Estimated by a model fitted to DFT

formula; symmetry; system; functional; remark; result
wurtzite BeO; -; diffusion of interstitial iron, charge state +1; surrogate DFT-r2SCAN; -; migration barrier 0.98 eV
hexagonal GaN; -; Ga_i-Ta_Ga complex; ML-estimated DFT-HSE06; shallow levels aren't counted; trap level Et − Ev (+2/+1) 2.12 eV
diamond-cubic Ge; Fd-3m; Zn on Ge's site next to interstitial O; ML-DFT-HSE06; shallow levels aren't counted; trap depth Ec − Et (−1/−2) 0.65 eV
wurtzite ZnO; -; Sb_Zn-La_Zn complex; ML-predicted DFT-HSE06; shallow levels aren't counted; trap level Et − Ev (+2/+1) 2.37 eV
zinc-blende GaAs; F-43m; Re_Ga-Be_Ga complex; estimated DFT-HSE06; shallow levels aren't counted; trap level Et − Ev (+1/0) 0.47 eV
c-BN; -; V_B-Hf_B complex; ML-DFT-HSE06; shallow levels aren't counted; trap level Et − Ev (−1/−2) 3.22 eV
bixbyite In2O3; Ia-3; Ca_In-B_In complex; surrogate DFT-HSE06; shallow levels aren't counted; trap level Et − Ev (0/−1) 1.23 eV
molybdenite (MoS2); P6_3/mmc; Na_i-Mn_i complex; estimated DFT-HSE06; shallow levels aren't counted; trap level Et − Ev (+3/+2) 0.41 eV
ZrHfO4; Pc; Lu_Hf-Ga_Hf complex, ordered mixed crystal; ML-DFT-HSE06; -; binding energy Eb (isolated defects minus complex) for EF at the CBM -0.33 eV
periclase (MgO); -; Li_i-Zr_Mg complex; ML-estimated DFT-HSE06; shallow levels aren't counted; trap level Et − Ev (+1/0) 6.25 eV
m-ZrO2; -; Sn_Zr-Cd_Zr complex; estimated DFT-HSE06; -; binding energy Eb (isolated defects minus complex) for Cd_Zr⁺¹ + Sn_Zr⁺¹ → (Cd_Zr–Sn_Zr)⁺² 0.15 eV
2H-WS2; P63/mmc; P on S's site next to interstitial O; ML-DFT-HSE06; shallow levels aren't counted; trap depth Ec − Et (0/−1) 1.11 eV